Estimates for ideal, clean interfaces

According to ML-predicted r2SCAN+rVV10, zinc orthostannate (010) [Imma] [spinel (110)] on a lanthanum yttrium oxide (100) [Pnma] substrate has a work per unit area to separate the interface into two free surfaces of 2.2 J/m2.

According to ML-predicted r2SCAN+rVV10, MnIr(110) [P4/mmm] on a Pt₃Ge₂(100) [Pnma] substrate has a work per unit area to separate the interface into two free surfaces of 3.9 J/m2.

According to ML-predicted r2SCAN+rVV10, aluminum(100) [Fm-3m] on a Ho₂O₂Se(01-11) [P-3m1] substrate (remark: this method failed a lab check: work of separation) has a work per unit area to separate the interface into two free surfaces of 1.1 J/m2.

According to ML-predicted r2SCAN+rVV10, gallium(010) on palladium monosilicide (011) (remark: this method has passed no lab check, and failed one on pairs that react) has a reversible work per unit area to separate the interface into two free surfaces of 2 J/m2.

At the ML-predicted r2SCAN+rVV10 level, yttrium monosilicide (001) [Cmcm] on a TiRe(110) [Pm-3m] substrate shows a work per unit area to separate the interface into two free surfaces of 3.2 J/m2.

At the ML-predicted r2SCAN+rVV10 level, Fm-3m HoS(100) on P6/mmm NbB2(10-11) shows a work per unit area to separate the interface into two free surfaces of 1.7 J/m2.

According to ML-predicted r2SCAN+rVV10, copper monotelluride (001) [Pmmn] on a Ti₉Se₂(010) [Pbam] substrate has a work per unit area to separate the interface into two free surfaces of 1.1 J/m2.

At the ML-predicted r2SCAN+rVV10 level, P-3m1 Ho2O2Se(01-11) on R-3m CaGa2As2(10-14) shows a work per unit area to separate the interface into two free surfaces of 0.7 J/m2.